Estimated by a model fitted to DFT

surrogate r2SCAN+rVV10 gives lithium hexafluorozirconate (10-10) (P-31m) on a silver thiophosphate (100) (Pmn2<sub>1</sub>) substrate a work of separation of 0.29 J/m².
surrogate r2SCAN+rVV10 predicts that Zr<sub>2</sub>Se (100) (Pnnm) on a VRh<sub>3</sub> (110) (Pm-3m) substrate has a work of separation of 3.1 J/m².